Neural-network predictions for known or invented materials (not simulated directly).

When Sr2Ag2SeSF2 (P4mm) is calculated with ML-DFT (r2SCAN), the estimated a$_{V}$ (lowest direct gap) is -2.54 eV.